formula; symmetry; system; theory; remark; result
CuMg3; P63/mmc, No. 194; -; ML-r²SCAN, quasi-harmonic to first order; -; r2SCAN-calculated average linear thermal expansivity at T = 300 K 19.2 ppm/K
SrHf0.75Zr0.25O3/PbGe0.75Ti0.25O3 interface grown on Ba0.5Ca0.5HfO3(001); -; -; an ML model of a dielectric-dependent hybrid + spin-orbit coupling; this method failed a lab check; conduction band lineup (PbTi0.25Ge0.75O3 measured from SrZr0.25Hf0.75O3) -2.44 eV
Fm-3m PrH2(111) on P-3m1 Mg3Sb2(10-11); -; -; ML-r²SCAN+rVV10 with HSE06 band edges; "this method failed a lab check; 4f levels left out"; Φ_Bn -0.17 eV
chalcopyrite MgGeP2; -; Ge-on-P antisite (Ge_P); ML-r²SCAN with HSE06 band edges; further charges may be stable; (+/0) level relative to the valence band maximum 0.34 eV
C6H11As3O6; P-1; -; ML-r²SCAN+rVV10; -; CBM effective mass 2.50 m0
amorphous Ge50As20Sb27Te3; -; -; ML-r²SCAN+rVV10; a learned potential made the glass; Young's modulus E 48.5 GPa
RuIrPd; P3m1, No. 156; -; ML-r2SCAN; -; predicted band gap E_g 0.00 eV
1L BiOI supported on CoSi2(111); -; -; ML-r²SCAN+rVV10 with HSE06 band edges; this method failed a lab check; Φ_Bn 0.06 eV
CdSb2O6; C2, No. 5; -; ML-r2SCAN; -; hole effective mass 4.2 m0
Mg3P2; P-3m1, No. 164; -; ML-r²SCAN+rVV10; without LO-TO splitting; maximum zone-center phonon frequency (no LO-TO splitting) 356 1/cm
NaBiTiO4; Pca21; -; ML-r2SCAN; -; static relative permittivity 38.5
Tm on AlN(0001); -; -; ML-r2SCAN; -; interfacial energy per unit area (γ_int) -0.06 J/m²
L12 VIr3(100)/cubic Nb3Ge(100) interface; -; -; ML-r²SCAN+rVV10; this method failed a lab check; interfacial work of separation 5.48 J/m²
β-Al0.75Ga1.25O3/β-Al1.5In0.25Ga0.25O3 on β-Al0.5In0.5GaO3(010); -; -; an ML model of a dielectric-dependent hybrid + spin-orbit coupling; this method failed a lab check; valence band lineup (β-Al0.75Ga1.25O3 measured from β-Al1.5In0.25Ga0.25O3) 0.25 eV
Cs2ZnPdF6; Fm-3m; -; ML-r2SCAN; -; predicted band gap E_g 1.87 eV
TaMnRuGe; F-43m, No. 216; -; ML-r2SCAN; -; predicted band gap E_g 0.24 eV
(0001)-oriented LaTa2Ni5B4C surface; P3m1, No. 156; -; ML-BEEF-vdW, on RPBE's structures; -; BEEF-vdW hydrogen adsorption energy E_ads -0.58 eV
(0001)-oriented Nb2TiC2 surface; R3m, No. 160; -; ML-r2SCAN; -; surface energy per unit area 2.50 J/m²
film of hexagonal BaAgSb(0001) on tetragonal BiOF(001); -; -; ML-r²SCAN+rVV10 with HSE06 band edges; -; valence band lineup (BaAgSb measured from BiOF) 4.47 eV
K(110) on Nb2O5(100) (B-type pentoxide structure); -; -; ML-r²SCAN+rVV10; this method failed a lab check; interfacial work of separation 1.08 J/m²
HfSiGePd7; I4/mmm, No. 139; -; ML-r2SCAN; -; bulk modulus B_0 183 GPa
1L PbI2 supported on NbSe2; -; -; ML-r²SCAN+rVV10 with HSE06 band edges; this method failed a lab check; Φ_Bn 1.51 eV
tetragonal Ba2OTe(001)/NaCl-type LuN(100) interface; -; -; ML-r²SCAN+rVV10; this method failed a lab check; interfacial work of separation 0.46 J/m²
amorphous germanium-antimony-tellurium (18 at.% Ge, 14 at.% Sb and 68 at.% Te); -; -; ML-r²SCAN+rVV10; a learned potential made the glass; ρ 5.63 g/cc